compound & space group & theory & rms Fermi velocity [×10⁵ m/s] \\
\hline
rhombohedral La$_{3}$AlCrCu & R-3 & ML-DFT-r2SCAN & 2.26 \\
WBi4 & Im-3m & ML-DFT-r2SCAN & 4.62 \\
triclinic YbCdCr$_{2}$O$_{7}$ & P-1 & ML-DFT-r2SCAN & 0.642 \\
tetragonal Sc$_{2}$Ni$_{4}$AgP$_{3}$ & P-4m2 & ML-DFT-r2SCAN & 3.63 \\
orthorhombic Y$_{2}$Au$_{3}$Mg$_{5}$ & Cmc2$_{1}$ & ML-DFT-r2SCAN & 4.53 \\
tetragonal ScTiCu$_{4}$Al$_{2}$ & P4/mmm & ML-DFT-r2SCAN & 6.04 \\
monoclinic SiIrZn & C2/m & ML-DFT-r2SCAN & 7.42 \\
Ca2Y3Ta9Sb6Au60 & R3m & ML-DFT-r2SCAN & 3.57 \\
rhombohedral ordered Sn$_{0.5}$Ge$_{0.5}$As & R-3m & ML-r2SCAN+rVV10 & 12.8 \\
tetragonal Al$_{18}$GaFe$_{12}$ & P-4m2 & ML-DFT-r2SCAN & 2.07 \\
Nb2Pd & P42/mnm & ML-DFT-r2SCAN & 2.62 \\
trigonal Ba$_{6}$AgP & P-31c & ML-DFT-r2SCAN & 1.94 \\
orthorhombic La$_{2}$YAl$_{6}$Au$_{4}$ & Immm & ML-DFT-r2SCAN & 5.16 \\
Ni3RuSi4 & R3 & ML-DFT-r2SCAN & 3.56 \\
tetragonal Ba$_{5}$Sn$_{4}$ & I4/m & ML-DFT-r2SCAN & 2.35 \\
hexagonal Zr$_{2}$NiAs$_{2}$ & P6$_{3}$/mmc & ML-DFT-r2SCAN & 4.68 \\
triclinic Fe$_{4}$Co$_{2}$Sn$_{2}$GeRh$_{9}$ & P1 & ML-DFT-r2SCAN & 4.09 \\
rhombohedral Sc$_{4}$NiCu$_{2}$Ga & R-3m & ML-DFT-r2SCAN & 4.42 \\
monoclinic Y$_{2}$Co$_{2}$GaSiC & Cm & ML-DFT-r2SCAN & 2.86 \\
orthorhombic Ba$_{5}$La$_{4}$Ag & Pmma & ML-DFT-r2SCAN & 2.14 \\
orthorhombic Y$_{10}$Mg$_{12}$Cu$_{2}$SiIr$_{5}$ & Cmmm & ML-DFT-r2SCAN & 3.45 \\
tetragonal MoPd$_{12}$Ga$_{3}$ & P4/mmm & ML-DFT-r2SCAN & 2.88 \\
orthorhombic Mn$_{2}$CoGe$_{3}$ & Cmmm & ML-DFT-r2SCAN & 4.50 \\
rhombohedral VReRu$_{4}$Si$_{2}$ & R-3m & ML-DFT-r2SCAN & 3.05 \\
orthorhombic Sc$_{5}$Cr & Cmmm & ML-DFT-r2SCAN & 2.09 \\
tetragonal Ag$_{2}$CuAl & P4/mmm & ML-DFT-r2SCAN & 12.6 \\
monoclinic Nb$_{8}$C$_{3}$Pd$_{2}$ & C2/m & ML-DFT-r2SCAN & 2.41 \\
SrLaRh2Ge2 & P4mm & ML-DFT-r2SCAN & 3.36 \\
hexagonal NiAuTa$_{2}$ & P6$_{3}$/mmc & ML-DFT-r2SCAN & 3.58 \\
monoclinic NdFeSn$_{2}$ & C2/c & ML-r2SCAN+rVV10 & 2.85 \\
YIr2 & I41/amd & ML-DFT-r2SCAN & 3.02 \\
rhombohedral Y$_{4}$N$_{3}$ & R-3m & ML-r2SCAN+rVV10 & 5.05 \\